Estimated by a model fitted to DFT

orthorhombic Si2N2O, interstitial ruthenium (Ru(i)) diffusion, singly positive
functional: surrogate r2SCAN
migration barrier: 0.64 eV

corundum Al2O3, interstitial tantalum (Ta(i)) diffusion, triply positive
functional: estimated r2SCAN
migration barrier: 3.44 eV

SiC (P63mc), P migration by the interstitial mechanism, 4H, charge +1
functional: surrogate r2SCAN
migration barrier: 1.53 eV

Sc2O3 (Ia-3), Sb migration by the interstitial mechanism, bixbyite, charge +5
functional: ML-estimated r2SCAN
migration barrier: 2.5 eV

monoclinic HfO2, interstitial magnesium (Mg(i)) diffusion, net charge 0
functional: estimated HSE06
migration barrier: 2.33 eV